Estimates for ideal, clean interfaces

Q: What does ML-r²SCAN+rVV10 give for Cmce Ga(111) on R3c BiAlO3(11-20) (remark: this method failed a lab check: work of separation)?
A: The work of separation W_sep is 1.3 J/m2.

Task: estimate the ML-r²SCAN+rVV10 result for the I4/mcm Ir3Si(110)/Pm-3m NbRh3(100) interface.
Answer: work of separation W_sep 7.1 J/m2

Task: estimate the ML-r²SCAN+rVV10 result for the I-42d MgSiAs2(110)/P-3m1 CaMg2N2(10-11) interface.
Answer: work of separation W_sep 0.9 J/m2

Q: What does ML-r²SCAN+rVV10 give for the P63/mmc Hf(10-10)/C2/c ZnSiO3(100) interface (remark: this method failed a lab check: work of separation)?
A: The work of separation W_sep is 3.2 J/m2.

Task: estimate the ML-r²SCAN+rVV10 result for Cmcm HfSi2(001) on P4/nmm LaCuOS(101) (remark: this method failed a lab check: work of separation).
Answer: work of separation W_sep 1.4 J/m2

Task: estimate the ML-r²SCAN+rVV10 result for the Pbcn FeAl3Si2(001)/P21/m HfTe3(001) interface.
Answer: work of separation W_sep 1 J/m2

Q: What does ML-r²SCAN+rVV10 give for the P-62m Pt2Ge(10-10)/P63/mmc V2AlC(0001) interface?
A: The work of separation W_sep is 4.9 J/m2.

Q: What does ML-r²SCAN+rVV10 give for Be(0001) on ZnTiO3(0001) (ilmenite structure) (remark: this method failed a lab check: a work of adhesion's change between two substrates)?
A: The work of separation W_sep is 1.1 J/m2.

Q: What does ML-r²SCAN+rVV10 give for the Pm-3m MgPd(111)/R-3m RbHoS2(0001) interface (remark: this method failed a lab check: work of separation)?
A: The work of separation W_sep is 0.4 J/m2.

Q: What does ML-r²SCAN+rVV10 give for the Fd-3m LuRh2(110)/Pm-3m TiRu(111) interface?
A: The work of separation W_sep is 4.6 J/m2.

Task: estimate the ML-r²SCAN+rVV10 result for the Cmc21 BaZnF4(010)/Fm-3m GeTe(100) interface.
Answer: work of separation W_sep 0.3 J/m2

Q: What does ML-r²SCAN+rVV10 give for I4/mmm SnF4(001) on I-42m Cu2CdSnS4(001)?
A: The work of separation W_sep is 0.4 J/m2.

Q: What does ML-r²SCAN+rVV10 give for Pm-3m HoRh(110) on P-3m1 SrMg2Bi2(10-11) (remark: this method failed a lab check: work of separation)?
A: The work of separation W_sep is 1.3 J/m2.

Q: What does ML-r²SCAN+rVV10 give for the P63/mmc Pt2B(0001)/Pm-3m LuMg(100) interface?
A: The work of separation W_sep is 4.5 J/m2.

Task: estimate the ML-r²SCAN+rVV10 result for Pm-3m FeNi3(110) on Pnma Sb2Se3(100) (remark: this method failed a lab check: work of separation).
Answer: work of separation W_sep 2.2 J/m2

Q: What does ML-r²SCAN+rVV10 give for the Fm-3m ScB12(110)/Cc Cu2SiS3(010) interface (remark: this method failed a lab check: work of separation)?
A: The work of separation W_sep is 2.5 J/m2.

Task: estimate the ML-r²SCAN+rVV10 result for the Fd-3m PrPt2(100)/Fm-3m Rh(100) interface.
Answer: work of separation W_sep 4.2 J/m2

Q: What does ML-r²SCAN+rVV10 give for the Fd-3m HfW2(110)/Pnma YScO3(100) interface (remark: this method failed a lab check: work of separation)?
A: The work of separation W_sep is 2.5 J/m2.

Task: estimate the ML-r²SCAN+rVV10 result for the P63/mmc Ti3AlC2(0001)/I-42d ZnGeP2(101) interface (remark: this method failed a lab check: work of separation).
Answer: work of separation W_sep 3.2 J/m2

Q: What does ML-r²SCAN+rVV10 give for P4/nmm BaHBr(001) on Fm-3m LiF(100)?
A: The work of separation W_sep is 0.2 J/m2.

Q: What does ML-r²SCAN+rVV10 give for Mg(0001) on NiSi(011) (MnP structure) (remark: this method has passed no lab check, and failed one on pairs that react)?
A: The work of separation W_sep is 2.2 J/m2.

Q: What does ML-r²SCAN+rVV10 give for the Pm-3m YPd3(111)/Pnma SrCO3(001) interface (remark: this method failed a lab check: work of separation)?
A: The work of separation W_sep is 1.2 J/m2.

Q: What does ML-r²SCAN+rVV10 give for the Fm-3m Ir(110)/I4/mcm TiSb2(110) interface?
A: The work of separation W_sep is 4 J/m2.

Q: What does ML-r²SCAN+rVV10 give for P3221 SiO2(01-11) on P4/nmm BaHI(001)?
A: The work of separation W_sep is 0.6 J/m2.

Task: estimate the ML-r²SCAN+rVV10 result for the Fm-3m PtSn2(111)/R-3m RbHoS2(0001) interface (remark: this method failed a lab check: work of separation).
Answer: work of separation W_sep 0.3 J/m2

Task: estimate the ML-r²SCAN+rVV10 result for Pm-3m CuAu3(111) on P63/mmc Ru(10-11).
Answer: work of separation W_sep 3.6 J/m2

Q: What does ML-r²SCAN+rVV10 give for the I4/m Nb5Te4(100)/Fm-3m Cs2PbCl6(110) interface (remark: this method failed a lab check: work of separation)?
A: The work of separation W_sep is 1 J/m2.

Q: What does ML-r²SCAN+rVV10 give for the Fddd TiGe2(111)/P21/m ZrTe3(001) interface?
A: The work of separation W_sep is 0.6 J/m2.

Q: What does ML-r²SCAN+rVV10 give for P63/mmc Lu(0001) on P4/mbm Mo3B2(110)?
A: The work of separation W_sep is 4.6 J/m2.

Q: What does ML-r²SCAN+rVV10 give for the Pmmn RuB2(110)/P63/mmc Mg(0001) interface?
A: The work of separation W_sep is 2.6 J/m2.

Q: What does ML-r²SCAN+rVV10 give for Cmce Ga(111) on Pnnm RuAs2(001) (remark: this method failed a lab check: work of separation)?
A: The work of separation W_sep is 2.1 J/m2.

Task: estimate the ML-r²SCAN+rVV10 result for P63/mmc NiSb(10-10) on Pna21 ZnSiN2(120) (remark: this method failed a lab check: work of separation).
Answer: work of separation W_sep 1.3 J/m2